Output of a DFT surrogate for known or invented materials (not simulated directly)

[ML-HSE06 hybrid DFT] MoMgY₂O₆ (space group P-1): ε_inf = 4.30
[ML-HSE06 hybrid DFT] BaWTeO5F2 (space group P21/c), interstitial H (remark: further charges may be stable): (0/-1) charge transition level above the VBM = 4.14 eV
[ML-r²SCAN+rVV10] orthorhombic Sr₂Si(010) covered by hexagonal WS₂(0001) (remark: this method failed a lab check): W_sep = 0.70 J/m2
[ML-RPBE] Bi₂Y₃Se (space group P-3m1), (0001) face: E_ads(N) from RPBE = -0.86 eV
[ML-r2SCAN meta-GGA] TaHf₂N₄ (space group Fd-3m), (311) face: work function φ = 3.53 eV
[ML-r2SCAN meta-GGA] I impurity in Co at T = 600 K: grain-boundary segregation free energy ΔG_seg = -1.27 eV
[ML-r²SCAN, quasi-harmonic to first order] SrCaSiGePt₁₀ (space group Pmm2): mean linear thermal expansion coefficient at 300 K from r2SCAN = 10.0 ×10⁻⁶ K⁻¹
[ML-HSE06 hybrid DFT] Co₂La₂Ge₂C (space group C2/m): predicted band gap E_g = 0.00 eV
[ML-r2SCAN meta-GGA] RhPd₂Bi₉Co₆ (space group P6₃/mcm), Vac_Co× defect, Co-rich: formation enthalpy = -0.32 eV
[ML-HSE06 hybrid DFT] InSb₆As₃S₉O₉ (space group P2₁/c), (010) face, from the bulk band edges: ionisation energy = 6.45 eV
[ML-r2SCAN meta-GGA] MoMgHfSi₂ (space group C2/m): predicted band gap E_g = 0.00 eV
[ML-r2SCAN meta-GGA] V₂Ca₃Ba₃S₄F₁₀ (space group P3): heat of formation = -3.34 eV/atom